Estimates, from a fitted model

For each compound: ML-estimated Debye θ [K]; ML-estimated thermal expansion coefficient α [10⁻⁶/K]; ML-estimated bulk modulus [GPa]
As5Co8La is 380, 13.5, 150
Cl7Rb3Zr is 170, 33.5, 14
Au0.6S0.4Lu2 is 190, 12.6, 80
Dy3Ni7S2 is 320, 12.3, 130
Ni4Sb10.3Sn1.7 is 240, 12.6, 80
Ba3CaS4 is 260, 14.1, 49
Cu5GeP is 320, 17.1, 120
Fm-3m Fe0.74Ni0.26 is 410, 10.5, 130